Estimates for ideal, clean interfaces

| crystal | theory | remark | result |
|---|---|---|---|
| cubic Bi4Si3O12(110) covered by cubic TbHg(110) | ML-predicted r2SCAN+rVV10 | this method failed a lab check: work of separation | work of separation per unit area 2.58 J/m^2 |
| orthorhombic PtO2(010) covered by cubic ZrIr3(110) | ML-predicted r2SCAN+rVV10 | this method failed a lab check: work of separation | work of separation per unit area 4 J/m^2 |
| I-4 Ni3P(110) on P42/mnm TiO2(110) | ML-predicted r2SCAN+rVV10 | this method failed a lab check: work of separation | work of separation per unit area 0.75 J/m^2 |
| orthorhombic Sr3As4(010) covered by C15 NdPt2(100) | ML-predicted r2SCAN+rVV10 | this method failed a lab check: work of separation | work of separation per unit area 1.89 J/m^2 |
| α-BiNbO4(010) covered by wurtzite-derived Zn2PN3(100) | ML-predicted r2SCAN+rVV10 | - | work of separation per unit area 0.88 J/m^2 |
| cubic TiW(111) [bcc (111)] covered by trigonal V6C5(0001) | ML-predicted r2SCAN+rVV10 | - | work of separation per unit area 5.07 J/m^2 |
| Ce(001) bonded to LiYF4(112) | ML-predicted r2SCAN+rVV10 | this method failed a lab check: a work of adhesion's change between two substrates | interface separation energy 0.79 J/m^2 |
| vacancy-ordered double perovskite Cs2ZrCl6(100) covered by hexagonal NdGa2(0001) | ML-predicted r2SCAN+rVV10 | this method failed a lab check: work of separation | work of separation per unit area 0.42 J/m^2 |